Machine-learning estimates for materials that may not exist (not simulated directly).

formula; symmetry; system; theory; remark; result
In2Er2Be3Sr2O11; P1; -; ML-DD-r2SCANH with spin-orbit coupling; 4f levels left out; predicted energy gap 6.16 eV
Ti4Eu2Ge5; P21/m; -; ML-r²SCAN; -; shear modulus G 56 GPa
ZrCa2O4; I4/mmm; -; ML-HSE06; -; high-frequency dielectric constant 3.68
Ca3La2Ag3TiF18; P1; -; ML-r2SCAN+rVV10; -; predicted energy gap 1.08 eV
NH4PbCl3; R3; H on the N site; ML-HSE06; further charges may be stable; (−/0) charge transition level above the VBM 1.90 eV
glassy SiO2-HfO2-La2O3-ZrO2 (molar ratio 48.4:36.8:5.3:9.5); -; -; ML-r2SCAN+rVV10; a learned potential made the glass; formation energy per atom -3.36 eV atom⁻¹
(001) Zr10S19 surface; P42/n; -; ML-RPBE; -; RPBE ΔE_ads(*H) 0.23 eV
NiB–Ga2AsP (001) interface; -; -; ML-r2SCAN with HSE06 band edges; this method failed a lab check; φ_Bn 1.09 eV
ordered AgIn0.5Ga0.5O2; P-3m1; Y at the Ga position; ML-r2SCAN with HSE06 band edges; further charges may be stable; (−/0) charge transition level above the VBM 2.47 eV
(11-22) CeKCsF6 surface; P-31c; from the bulk band edges; ML-r²SCAN; -; ionisation energy 8.15 eV
MgGa12Al6; P21/m; -; ML-r²SCAN; -; plasma frequency 6.22 eV
YScSi4CN6; P63mc; N on Sc's site; ML-r2SCAN with HSE06 band edges; further charges may be stable; (0/+) charge transition level above the VBM 1.21 eV
GaAs (110) [F-43m]/Bi4Ge3O12 (110) [I-43d]; -; -; ML-r2SCAN+rVV10; this method failed a lab check; separation work 0.82 J/m^2
Sr2CeHfN4; P2/m; -; ML-r²SCAN; -; ΔE_f -1.48 eV atom⁻¹
a-Hf0.8Lu0.2O1.8 gate dielectric on GaN; -; -; ML-r2SCAN with hybrid band edges; "a learned potential made the glass; this method failed a lab check"; conduction-band offset ΔE_c (Hf0.8Lu0.2O1.8 minus GaN) 1.81 eV
PbTa2Mg2SO11; P2; -; ML-r²SCAN; -; K_0 128 GPa
Cr5MoV6; Cmmm; -; ML-r²SCAN; -; predicted energy gap 0.00 eV
(001) InScS3 surface; I41md; from the bulk band edges; ML-r²SCAN; -; ionisation energy 6.16 eV
AlK2OHF5; C2; -; ML-HSE06; -; predicted energy gap 7.19 eV
GeSb2O6; R3; -; ML-r²SCAN; -; shear modulus G 60 GPa
Ba9Fe3Co7Sb3Pd3; P21/m; -; ML-r2SCAN+rVV10; -; ΔE_f -0.30 eV atom⁻¹
Mn2CoO5; P-1; -; ML-r2SCAN+U; -; shear modulus G 78 GPa
ZnSi4O8N2Cl; P1; -; ML-r2SCAN+rVV10; -; ΔE_f -2.19 eV atom⁻¹
Co3Si5; C2/m; -; ML-r²SCAN; -; K_0 202 GPa